LaRu₂(111)/Ca₂SnO₄(010) stack | ML-r2SCAN+rVV10 with HSE06 band edges (remark: this method failed a lab check) | n-type Schottky barrier 0.7 eV
YGa₂(0001)/KI(100) stack | ML-r2SCAN+rVV10 with HSE06 band edges (remark: this method failed a lab check) | n-type Schottky barrier 0.6 eV
Ti₃Al(0001)/CaS(100) stack | ML-r2SCAN+rVV10 with HSE06 band edges (remark: this method failed a lab check) | n-type Schottky barrier 0.3 eV
Fe₃O₄(110)/cubic C(110) stack | ML-r2SCAN+rVV10 with HSE06 band edges (remark: this method failed a lab check) | n-type Schottky barrier 3.9 eV
Ru(101̄0)/YScO₃(100) stack | ML-r2SCAN+rVV10 with HSE06 band edges (remark: this method failed a lab check) | n-type Schottky barrier 2.8 eV
Ag(111)/Ba₂Bi₂O₅(101̄) stack | ML-r2SCAN+rVV10 with HSE06 band edges (remark: this method failed a lab check) | n-type Schottky barrier 0.9 eV
Im-3m Mo(110) on Fm-3m Li2Se(111) | ML-r2SCAN+rVV10 with HSE06 band edges (remark: this method failed a lab check) | n-type Schottky barrier 0.9 eV
Pt(111)/YScO₃(110) stack | ML-r2SCAN+rVV10 with HSE06 band edges (remark: this method failed a lab check) | n-type Schottky barrier 3.8 eV